{"compound": "RbAt(110) surface", "space_group": "Pm-3m, cubic", "method": "ML-r2SCAN+rVV10", "ionization potential [eV]": 5.03}
{"compound": "BaZn26O27(110) surface", "space_group": "F-43m, cubic", "method": "ML-r2SCAN meta-GGA", "ionization potential [eV]": 5.69}
{"compound": "CuGeS2(001) surface", "space_group": "Pnma, orthorhombic", "method": "ML-r2SCAN+rVV10", "ionization potential [eV]": 5.21}
{"compound": "Zn3Ta2O8(131) surface", "space_group": "Cmce, orthorhombic", "method": "ML-r2SCAN+rVV10", "ionization potential [eV]": 7.35}
{"compound": "Ba2Al3BS8", "space_group": "Fdd2", "system": "(311) surface", "method": "ML-r2SCAN+rVV10", "ionization potential [eV]": 5.42}
{"compound": "CsSnS4(001) surface", "space_group": "P212121, orthorhombic", "method": "ML-r2SCAN meta-GGA", "ionization potential [eV]": 4.72}
{"compound": "Tl2ScF5(101) surface", "space_group": "Pnma, orthorhombic", "method": "ML-r2SCAN+rVV10", "ionization potential [eV]": 6.29}
{"compound": "C2B2Se(01-11) surface", "space_group": "P-3m1, trigonal", "method": "ML-r2SCAN meta-GGA", "ionization potential [eV]": 5.07}
{"compound": "Ca2ZnAs2", "space_group": "Cmc21", "system": "(110) surface", "method": "ML-r2SCAN meta-GGA", "ionization potential [eV]": 3.70}
{"compound": "ScGaN2(001) surface", "space_group": "Pnma, orthorhombic", "method": "ML-r2SCAN meta-GGA", "ionization potential [eV]": 5.42}
{"compound": "LiP(10-1) surface", "space_group": "P21/c, monoclinic", "method": "ML-r2SCAN meta-GGA", "ionization potential [eV]": 3.61}
{"compound": "TiSb2O5(110) surface", "space_group": "C2/c, monoclinic", "method": "ML-r2SCAN+rVV10", "ionization potential [eV]": 6.13}
{"compound": "LaInO3(001) surface", "space_group": "Imma, orthorhombic", "method": "ML-r2SCAN+rVV10", "ionization potential [eV]": 5.78}
{"compound": "antifluorite Be2C(331) surface", "method": "ML-r2SCAN+rVV10", "ionization potential [eV]": 4.12}
{"compound": "GaAlSiO4", "space_group": "R3c", "system": "(10-14) surface", "method": "ML-r2SCAN+rVV10", "ionization potential [eV]": 5.96}
{"compound": "B4AsSb3(102) surface", "space_group": "I-42m, tetragonal", "method": "ML-r2SCAN meta-GGA", "ionization potential [eV]": 4.87}
{"compound": "Na2Zn3In6S15(001) surface", "space_group": "P2, monoclinic", "method": "ML-r2SCAN+rVV10", "ionization potential [eV]": 5.02}
{"compound": "LiZn3SbO6(01-12) surface", "space_group": "R-3c, rhombohedral", "method": "ML-r2SCAN meta-GGA", "ionization potential [eV]": 6.16}
{"compound": "Cr2Ti2O7(312) surface", "space_group": "C2/m, monoclinic", "method": "ML-r2SCAN meta-GGA", "ionization potential [eV]": 5.86}
{"compound": "CaCl2", "space_group": "Pbca", "system": "(021) surface", "method": "ML-r2SCAN meta-GGA", "ionization potential [eV]": 7.63}
{"compound": "P2O3", "space_group": "R3m", "system": "(11-20) surface", "method": "ML-r2SCAN+rVV10", "ionization potential [eV]": 6.43}
{"compound": "KMgCrN3", "space_group": "Cmcm", "system": "(131) surface", "method": "ML-r2SCAN+rVV10", "ionization potential [eV]": 3.89}
{"compound": "NaBa2GaSe4(100) surface", "space_group": "Pnma, orthorhombic", "method": "ML-r2SCAN meta-GGA", "ionization potential [eV]": 4.72}
{"compound": "Li2ZnSiSe4(010) surface", "space_group": "I222, orthorhombic", "method": "ML-r2SCAN+rVV10", "ionization potential [eV]": 6.04}